formula; space group; case; method; result
(100)-oriented PdAlRh surface; P21/m; -; ML-RPBE; O adsorption energy (RPBE) 0.7 eV
(103)-oriented Fe2Mg5Ba surface; Immm; -; an ML model of the study of adsorption in HSE06 (starting from r2SCAN's structures); adsorption energy E_ads of OH calculated with the HSE06 hybrid functional -1.7 eV
(110)-oriented Al2CuIr surface; Cmme; -; an ML model of the study of adsorption in HSE06+D4 (starting from r2SCAN+rVV10's structures); HSE06-D4 adsorption energy of CO -1.7 eV
(100)-oriented Mo2Nb2KSi8N16 surface; Amm2; -; ML-RPBE; S adsorption energy (RPBE) 0.6 eV
(001)-oriented Ni4NbAs2 surface; P42/mnm; -; ML-r2SCAN meta-GGA; energy of chlorine adsorption with the regularized-restored SCAN (r²SCAN) functional -1.8 eV
(110)-oriented MnSr3O5 surface; C2/c; -; ML-RPBE; H adsorption energy (RPBE) -1.0 eV
CaAu3Si3; Pmmn; (121) surface; an ML model of the study of adsorption in HSE06 (starting from r2SCAN's structures); H adsorption energy (HSE06) -0.5 eV
(0001)-oriented TlSc3Hf3N3 surface; P63/mmc; -; ML-RPBE; H adsorption energy (RPBE) -1.3 eV
(101)-oriented zirconia surface; I41/amd; -; an ML model of the study of adsorption in HSE06+D4 (starting from r2SCAN's structures); HSE06+D4 adsorption energy of fluorine 1.9 eV
(131)-oriented NbTi4C4N surface; C2/m; -; ML-RPBE; RPBE-calculated adsorption energy E_ads for HCOO -1.2 eV
(21-30)-oriented Sn6Mn6Zn surface; P6/mmm; -; ML-RPBE; RPBE-calculated adsorption energy E_ads for OH -0.6 eV
(100)-oriented AlNbCo2 surface; P-4; -; ML-RPBE; N adsorption energy (RPBE) -1.5 eV
(001)-oriented ZnMo3Si5 surface; Cm; -; ML-r2SCAN meta-GGA; energy of hydrogen adsorption with the regularized-restored SCAN (r²SCAN) functional -0.4 eV
(201)-oriented BiGaIn4 surface; P4/mmm; -; an ML model of the study of adsorption in HSE06+D4 (starting from r2SCAN's structures); HSE06+D4 adsorption energy of sulfur -0.6 eV
LaRuGaH2; P63/mmc; (10-12) surface; an ML model of the study of adsorption in HSE06+D4 (starting from r2SCAN's structures); HSE06+D4 adsorption energy of hydrogen -0.7 eV
(100)-oriented NiNb2S surface; P21/m; -; an ML model of the study of adsorption in HSE06+D4 (starting from r2SCAN's structures); HSE06+D4 adsorption energy of hydrogen -0.9 eV
(11-1)-oriented GaNb2La2 surface; C2/c; -; ML-r2SCAN meta-GGA; energy of adsorption of NH3 (r²SCAN meta-GGA) -1.0 eV
BaGe; P212121; (001) surface; ML-RPBE; H adsorption energy (RPBE) -0.1 eV
(112)-oriented Sn8Te surface; I4/mmm; -; an ML model of the study of adsorption in HSE06+D4 (starting from r2SCAN's structures); HSE06+D4 adsorption energy of hydrogen 0.3 eV
CoGaLi14; P-4m2; (001) surface; ML-RPBE; N adsorption energy (RPBE) -0.9 eV
(0001)-oriented iridium monoboride surface; P63/mmc; -; ML-RPBE; C adsorption energy (RPBE) 2.6 eV
(100)-oriented Ti28Zr3N32 surface; P21/c; -; ML-RPBE; H adsorption energy (RPBE) 0.1 eV
VGeSi; Cmcm; (010) surface; an ML model of the study of adsorption in HSE06+D4 (starting from r2SCAN+rVV10's structures); HSE06+D4 adsorption energy of sulfur -1.0 eV
(100)-oriented RuIn2O5 surface; P21/c; -; ML-BEEF-vdW, on RPBE's structures; H adsorption energy (BEEF-vdW) -0.5 eV
(120)-oriented GaLi3P2 surface; Ibam; -; an ML model of the study of adsorption in HSE06+D4 (starting from r2SCAN's structures); HSE06+D4 adsorption energy of sulfur -0.8 eV
Hf2Ta3Ag; R-3m; (02-21) surface; ML-RPBE; O adsorption energy (RPBE) -3.0 eV
(001)-oriented In3Co3Si2 surface; P-1; -; ML-RPBE; O adsorption energy (RPBE) 0.5 eV
(10-1)-oriented Al2Ga6Sc surface; P21/c; -; ML-RPBE; H adsorption energy (RPBE) 0.1 eV
(0001)-oriented Pt3Pb4Te6S8 surface; P-3; -; an ML model of the study of adsorption in HSE06+D4 (starting from r2SCAN's structures); HSE06+D4 adsorption energy of hydrogen 0.1 eV
(101)-oriented Zn2CuIr surface; Pnna; -; ML-RPBE; N adsorption energy (RPBE) 0.9 eV
Hf2Nb3S2; I4/mmm; (100) surface; ML-RPBE; H adsorption energy (RPBE) -0.7 eV
(101)-oriented germanium dioxide surface; P42/nmc; -; an ML model of the study of adsorption in HSE06 (starting from r2SCAN's structures); F adsorption energy (HSE06) 1.7 eV